Crystal & Method & Remark & Work of separation [J/m²] \\
\hline
bilayer PtTeSe & ML-r2SCAN+rVV10 & this method failed a lab check & 0.387 \\
double-layer CuTe2I & ML-r2SCAN+rVV10 & this method failed a lab check & 0.301 \\